According to ML-r²SCAN+rVV10, single-layer SnSe2/TiTe2 has a W_ad (unrelaxed) of 0.25 J m⁻². According to ML-DFT (PBEsol), NdSb [Fm-3m] has a bulk resistivity at room temperature of 23.7 uOhm cm.